These notes report only estimates from a machine-learned model of what the named methods would give, not calculations or measurements. Some random noise has been added.

The ML-predicted r²SCAN solute segregation energy (energy with the dopant at its preferred interface site less that with it in the semiconductor) for a single Al interstitial sitting between the BaGe6 film and the Si(001) surface (remark: an idealized interface) is -2.9 eV.
Applied to H at an interstitial site at the plane of contact between NiGe and Ge(111) (remark: an idealized interface), ML-predicted r²SCAN gives the segregation energy (final minus initial energy as the dopant leaves the semiconductor interior for the best interface site) as -0.8 eV.
For the segregation energy (final minus initial energy as the dopant leaves the semiconductor interior for the best interface site) of interstitial Cl at the interface that Ge(001) forms with VNi2 (relaxed from COD 1523674) (remark: an idealized interface), ML-predicted r²SCAN yields -2.2 eV.
For the RhGa/Si(001) heterointerface hosting a single Ga atom replacing Si (remark: an idealized interface), ML-predicted r²SCAN gives the solute segregation energy (energy with the dopant at its preferred interface site less that with it in the semiconductor) as about -1.1 eV.
Our ML-predicted r²SCAN estimate of the segregation energy for a substitutional S atom at the buried interface of Ag-covered Ge(111) (remark: an idealized interface) is -1.96 eV.
Evaluating the bulk-to-interface transfer energy (dopant energy at the best interface site minus that in the semiconductor) for a single vanadium interstitial at the interface that Si(111) forms with Ni2B (remark: an idealized interface) with ML-predicted r²SCAN gives -1.59 eV.
The ML-predicted r²SCAN result for the bulk-to-interface segregation energy of substitutional N on the Si site where amorphous Zr0.9Al0.1O1.95 meets Si(001) (remark: an idealized interface; a learned potential made the glass) is -1.8 eV.
The entry for a single Nb interstitial at the interface of Ni3Ge (Cu3Au type) on SiGe(001) (remark: an idealized interface) records the ML-predicted r²SCAN solute segregation energy (energy with the dopant at its preferred interface site less that with it in the semiconductor) as -2.1 eV.
